These calculated values have been blurred a little, so none is exact.

System: a N_O-C_O pair in low quartz (SiO₂); functional: approximate HSE06; binding energy (positive if they attract) (between neutral defects): about 2.5 eV.
The approximate HSE06 binding energy (positive if they attract) (between neutral defects) for a Ga_Sb-Be_Ga pair in zinc blende GaSb (remark: Ga_Sb(0) may not be converged) is 0.31 eV.
The approximate HSE06 number for the binding energy (positive if they attract) (between neutral defects) of Zr on Hf's site next to a vacancy of O in HfO2 (Pca21) is 0.45 eV.
The binding energy (positive if they attract) (between neutral defects) for a Hᵢ-Sr_Hf pair in o-HfO₂ (Pca2₁), according to approximate HSE06, is 4.4 eV.
Approximate HSE06 binding energy (positive if they attract) (between neutral defects) for a Cd_Ga-C_Ga pair in wurtzite GaN: 3.6 eV.
With the approximate HSE06 functional, the binding energy (positive if they attract) (between neutral defects) for a Hᵢ-Hᵢ pair in HfZrO₄ (Pc, compositionally ordered alloy) works out to 2.9 eV.
We consider a Hᵢ-F_O pair in alpha-quartz SiO₂ (remark: the host may rearrange around F_O(0)), for which the approximate HSE06 binding energy (positive if they attract) (between neutral defects) is 3.9 eV.
At the approximate HSE06 level, the binding energy (positive if they attract) (between neutral defects) for Li on Zn's site next to interstitial H in wurtzite ZnO (P63mc) (remark: a level of Li_Zn(0) may be missing; Li_Zn probably holds its hole too weakly here) is about 3.3 eV.
Here the binding energy (positive if they attract) (between neutral defects) for a Hᵢ-Hf_Ge pair in alpha-quartz GeO₂ is given by approximate HSE06 as 0.0 eV.
The approximate HSE06 value of the binding energy (positive if they attract) (between neutral defects) for an Oᵢ-O_N pair in beta-Si₃N₄ (remark: the host may rearrange around O_N(0)) is 4.0 eV.
What does approximate HSE06 give for the binding energy (positive if they attract) (between neutral defects) of Al on Zr's site next to Si on Hf's site in HfZrO4 (Pc, an ordered alloy)? 0.62 eV.
In approximate HSE06, the binding energy (positive if they attract) (between neutral defects) associated with a V_Hf-Zr_Hf pair in HfO₂ (Pca2₁) (remark: Zr_Hf–v_Hf(0) has rearranged away from the named sites; the host may rearrange around Zr_Hf–v_Hf(0); Zr_Hf–v_Hf can rearrange into a lower defect; v_Hf(0) can rearrange into a lower defect; the host may rearrange around v_Hf(0); v_Hf can rearrange into a lower defect) is -0.05 eV.
When a Zn_Ga-Si_Ga pair in wurtzite GaN is treated with approximate HSE06, the binding energy (positive if they attract) (between neutral defects) is about 3.9 eV.
The entry for a N_S-C_S pair in 2H-MoS₂ (P6₃/mmc) records the approximate HSE06 binding energy (positive if they attract) (between neutral defects) as about 0.84 eV.
We report the approximate HSE06 binding energy (positive if they attract) (between neutral defects) for F on O's site next to Mg on Hf's site in monoclinic HfO2 (P21/c) as about 4.5 eV.
Checked the approximate HSE06 binding energy (positive if they attract) (between neutral defects) for a N_O-F_O pair in bixbyite In₂O₃ (Ia3̄) and got 1.49 eV.
